{"compound": "NbHf2AlC", "space_group": "P4/mmm", "method": "ML-r2SCAN", "real part of the dielectric constant at a wavelength of 633 nm": 12}